Machine-learning estimates, not calculations

ML-estimated r2SCAN+rVV10 run on monoclinic MgV2O6(001) covered by tetragonal TaTe4(110) (remark: this method failed a lab check: work of separation) finished: separation work = 0.26 J m⁻²
ML-estimated r2SCAN+rVV10 run on Fm-3m Cu(100) on P63/mmc Lu(10-11) finished: separation work = 3.19 J m⁻²
ML-estimated r2SCAN+rVV10 run on trigonal HfTe2(0001) covered by D03 Fe3Al(100) finished: separation work = 1.23 J m⁻²
ML-estimated r2SCAN+rVV10 run on I4/mmm MoSi2(110) on Pm-3m CoGa(111) finished: separation work = 4.4 J m⁻²
ML-estimated r2SCAN+rVV10 run on Fd-3m YIr2(110) on Fd-3m Si(110) (remark: this method failed a lab check: work of separation) finished: separation work = 4.33 J m⁻²
ML-estimated r2SCAN+rVV10 run on P63/mmc AuSn(10-11) on Fm-3m SrCl2(110) (remark: this method failed a lab check: work of separation) finished: separation work = 0.45 J m⁻²
ML-estimated r2SCAN+rVV10 run on spinel Mg2GeO4(110) covered by perovskite LaLuO3(100) finished: separation work = 2.98 J m⁻²
ML-estimated r2SCAN+rVV10 run on tetragonal Ti4O5(001) covered by antiperovskite Ti3InN(100) finished: separation work = 3.01 J m⁻²
ML-estimated r2SCAN+rVV10 run on Fd-3m LuRh2(110) on R-3m Ca2PI(0001) (remark: this method failed a lab check: work of separation) finished: separation work = 0.74 J m⁻²
ML-estimated r2SCAN+rVV10 run on K(110) on Ni2B(112) (CuAl2 structure) (remark: this method has passed no lab check, and failed one on pairs that react) finished: ideal work of separation (W_sep) = 1.42 J m⁻²
ML-estimated r2SCAN+rVV10 run on trigonal MgCl2(0001) covered by CsCl-type SmRh(111) (remark: this method failed a lab check: work of separation) finished: separation work = 0.48 J m⁻²
ML-estimated r2SCAN+rVV10 run on monoclinic Ga2O3(100) covered by tetragonal AgGaSe2(103) finished: separation work = 0.32 J m⁻²
ML-estimated r2SCAN+rVV10 run on cubic LuRh2(110) covered by orthorhombic Ir2Si(010) finished: separation work = 4.42 J m⁻²
ML-estimated r2SCAN+rVV10 run on P42/mnm NiF2(100) on P4/nmm SrHCl(001) finished: separation work = 0.33 J m⁻²
ML-estimated r2SCAN+rVV10 run on bcc V(100) covered by tetragonal Mo5Si3(100) finished: separation work = 4.86 J m⁻²
ML-estimated r2SCAN+rVV10 run on C2/m CuAl(10-1) on Fm-3m Ni(111) finished: separation work = 3.68 J m⁻²